Output of a DFT surrogate.

Calculations on vacancy-mediated Sn self-diffusion in Sn in Fd-3m (path: the easiest) with ML-r²SCAN on a learned potential's paths yield a diffusion barrier of 0.24 eV.

Calculations on vacancy-mediated Br self-diffusion in Br1 Ge2 Nd3 S8 in C2/c (ion charge: -1, path: the easiest) with ML-HSE06 on a learned potential's paths yield a diffusion barrier of 1.51 eV.

With ML-HSE06 on a learned potential's paths, we obtain for interstitial Ba diffusion in ordered BaZr0.75Ti0.25O3 in I4mm (ion charge: 2, path: the easiest) a diffusion barrier of 0.15 eV.

With ML-r²SCAN on a learned potential's paths, we obtain for vacancy-mediated Sn self-diffusion in Sc1 Sn1 Zr1 in P4/nmm (path: the easiest) a diffusion barrier of 1.45 eV.

Calculations on interstitial Ni diffusion in Ni3 O14 P4 Zn1 in P2_1/c (ion charge: 1, path: the easiest) with ML-r²SCAN+U on a learned potential's paths yield a diffusion barrier of 1.48 eV.

Calculations on vacancy-mediated Ba self-diffusion in CaFe2O4-type BaLa2O4 (ion charge: 2, path: the easiest) with ML-HSE06 on a learned potential's paths yield a diffusion barrier of 0.66 eV.

With ML-r²SCAN on a learned potential's paths, we obtain for O migration by the vacancy mechanism in Ba2HfO4 in Pbam (charge: -2, path: the easiest) a diffusion barrier of 0.42 eV.

With ML-r²SCAN on a learned potential's paths, we obtain for Ca migration by the vacancy mechanism in CaMn2O4 in I41/a (charge: 2, path: the easiest) a diffusion barrier of 1.04 eV.

Calculations on interstitial Ta diffusion in Pt1 Ta1 Ti1 in P2_1/c (path: the easiest) with ML-r²SCAN on a learned potential's paths yield a diffusion barrier of 0.56 eV.

With ML-r²SCAN on a learned potential's paths, we obtain for interstitial Mg diffusion in Mg1 Pt1 in P2_13 (path: the easiest) a diffusion barrier of 0.22 eV.

With ML-r²SCAN on a learned potential's paths, we obtain for interstitial Ta diffusion in Fe2 Mo3 Ta15 in Amm2 (path: the easiest) a diffusion barrier of 0.45 eV.

Calculations on vacancy-mediated Ga self-diffusion in Ga2 Ni1 in Pa-3 (path: the easiest) with ML-HSE06 on a learned potential's paths yield a diffusion barrier of 0.51 eV.

Calculations on vacancy-mediated Ac self-diffusion in Ac1 As2 Pt2 in Pnma (path: the easiest) with ML-r²SCAN on a learned potential's paths yield a diffusion barrier of 2.77 eV.

With ML-r²SCAN on a learned potential's paths, we obtain for vacancy-mediated Cr self-diffusion in ordered Zr3.5Ti0.5Cr7SnO16 in I4_1/a (ion charge: 2, path: the easiest) a diffusion barrier of 1.96 eV.

Calculations on interstitial Ca diffusion in Ca1 O1 in Fm-3m (ion charge: 2, path: the easiest) with ML-HSE06 on a learned potential's paths yield a diffusion barrier of 0.76 eV.

Calculations on vacancy-mediated Mg self-diffusion in Mg3 Nb6 O11 in P-3m1 (ion charge: 2, path: the easiest) with ML-HSE06 on a learned potential's paths yield a diffusion barrier of 1.18 eV.

Calculations on interstitial Zn diffusion in N2 Si1 Zn1 in Pna2_1 (ion charge: 2, path: the easiest) with ML-HSE06 on a learned potential's paths yield a diffusion barrier of 0.25 eV.

Calculations on interstitial C diffusion in C18H13BrN2O in P-1 (ion charge: 2, path: the easiest) with ML-r²SCAN+rVV10 on a learned potential's paths yield a diffusion barrier of 0.77 eV.

With ML-r²SCAN+rVV10 on a learned potential's paths, we obtain for vacancy-mediated Mo self-diffusion in Ge1 Mo4 Pb3 in Pm-3m (ion charge: -2, path: the easiest) a diffusion barrier of 1.65 eV.

With ML-r²SCAN on a learned potential's paths, we obtain for vacancy-mediated Pt self-diffusion in Pt3 Sb5 Ti1 in P2_1 (path: the easiest) a diffusion barrier of 2.35 eV.

With ML-r²SCAN on a learned potential's paths, we obtain for vacancy-mediated N self-diffusion in Ag4 C1 Co12 N3 in Pm-3m (path: the easiest) a diffusion barrier of 2.80 eV.

Calculations on vacancy-mediated Pd self-diffusion in Fe1 Pd2 in Pnma (path: the easiest) with ML-r²SCAN on a learned potential's paths yield a diffusion barrier of 0.80 eV.

With ML-r²SCAN on a learned potential's paths, we obtain for interstitial O diffusion in Ag2 Bi1 O4 in I4_1/a (path: the easiest) a diffusion barrier of 1.05 eV.